Predictions of a model fitted to DFT for known or invented materials (not simulated directly).

When a Cr(110)/LaGaO3(120) stack is calculated with ML-r2SCAN+rVV10 (remark: this method failed a lab check), the ideal work of separation is 2.25 J m⁻².